Estimates for ideal, clean interfaces

formula	method	remark	result
PtSi(011)–RuAl(110) interface	surrogate r2SCAN+rVV10	this method has passed no lab check, and failed one on pairs that react	interfacial cleavage energy 3.14 J m-2
cubic BP(110) grown on orthorhombic KAs(001)	surrogate r2SCAN+rVV10	-	work of separation (WoS) 0.5 J m-2